Learned estimates of DFT results for known or invented materials

| crystal | space group | system | method | remark | result |
|---|---|---|---|---|---|
| Zr13Zn2 | P-1, #2 | (001) facet | an ML model of the study of adsorption in HSE06 (starting from r2SCAN's structures) | - | hybrid-DFT (HSE06) adsorption energy for *O -3.41 eV |
| LuInWO6 | P-31c, #163 | - | ML-DFT-r2SCAN | without LO-TO splitting | highest phonon wavenumber at q = 0 (without LO–TO splitting) 803 cm^-1 |
| CaTc2F11 | Ibam | - | ML-DFT-r2SCAN | - | predicted E_g 0.00 eV |
| Al0.375Ga0.625As0.5P0.5/ZnSe heterojunction, strained to GaAs (001) | - | - | ML-HSE06 with spin–orbit coupling | this method failed a lab check | valence band offset ΔE_v (positive if lower in ZnSe) 0.58 eV |
| CuAuSc2S4 | Pmc21, #26 | (010) facet | ML-DFT-r2SCAN | - | valence band maximum below the vacuum level 5.80 eV |
| 1L-ZrS2/HfSiS interface | - | - | ML-r2SCAN+rVV10 with HSE06 band edges | this method failed a lab check | electron barrier height 0.26 eV |
| Rb2AgScF6 | Fm-3m, #225 | - | ML-DFT-HSE06 | - | predicted E_g 5.38 eV |
| AgCdGaTeSe2 | C2221 | Se vacancy | ML-r2SCAN with HSE06 band edges | further charges may be stable | (0/1-) thermodynamic transition level above the valence band edge 1.13 eV |